compound  space group  system  functional  formation energy E_f [eV]
BaSrAg2O4  No. 123  neutral vacant oxygen site (VO), under oxygen-rich conditions  ML-r²SCAN  1.2
SrSb2O6  P321  neutral O vacancy, O-rich  ML-r²SCAN+U  3.8